Compound  Symmetry  Case  Theory  Surface energy [J/m2]
RuPt7  No. 225  (111) slab  ML-r²SCAN  1.7
Ba2PtHfO6  No. 2  (010) slab  ML-r²SCAN  1.4
Nb2Ga2GeSi  No. 6  (010) slab  ML-r²SCAN  1.7
ScCu9Si2  No. 141  (112) slab  ML-r²SCAN  1.6
NdHf3Se6  No. 12  (131) slab  ML-r²SCAN+rVV10  0.6
TaVMn4  No. 216  (331) slab  ML-r²SCAN  2.4
Pd5Au2Ge  No. 139  (001) slab  ML-r²SCAN  1.3
TlNaO2Y4  No. 15  (11-2) slab  ML-r²SCAN+rVV10  0.9
FeThN2  No. 123  (112) slab  ML-r²SCAN  1.5
Mg6Ga2N  No. 123  (001) slab  ML-r²SCAN  0.9
MgBe7In8P8S8  No. 1  (13-1) slab  ML-r²SCAN  0.7
CsRbDyYTe4  No. 6  (013) slab  ML-r²SCAN  0.3
Ag23CuTe8Br8  No. 8  (011) slab  ML-r²SCAN  0.2
IrWB  No. 63  (010) slab  ML-r²SCAN  2.6
Y3C2Cl2  No. 166  (0001) slab  ML-r²SCAN+D4  0.1
Li3IrH4  No. 63  (041) slab  ML-r²SCAN  0.4